Estimates from a network trained on simulations (not calculations):

1. monoclinic LuO₆ReSr₂(100) slab (P2₁/c, #14), from the bulk band edges: ML-DFT-HSE06 valence band maximum below the vacuum level 4.0 eV
2. orthorhombic As₄Ba₂CeTh(110) slab (Imma, #74): ML-r2SCAN+rVV10 specific surface energy 0.8 J/m2
3. tetragonal AuCoLa₂N (P4/mmm, #123): ML-DFT-r2SCAN bulk modulus B 100 GPa
4. Rb2Zn3Te4 (C2/c): ML-HSE06 with spin-orbit coupling where it matters, averaged at 300 K, over all directions average hole effective mass (HSE06) 0.6 mₑ
5. junction between In₀.₈₇₅Ga₀.₁₂₅As₀.₈₁₂₅P₀.₁₈₇₅ and AlAsSb (81.25% Sb) (substrate: InP(001)): ML-HSE06 with spin–orbit coupling (remark: this method failed a lab check) ΔEv (In₀.₈₇₅Ga₀.₁₂₅As₀.₈₁₂₅P₀.₁₈₇₅ relative to AlAs₀.₁₈₇₅Sb₀.₈₁₂₅) -0.3 eV
6. orthorhombic Ag₂In₃Ti(210) slab (Cmmm, #65): ML-DFT-r2SCAN specific surface energy 0.9 J/m2
7. C14H10Cl2O2 (P1): ML-r2SCAN+rVV10 hole mass 6 mₑ
8. amorphous Sc50Sb50 oxide: an ML model of a learned potential dens. 4.3 g/cm³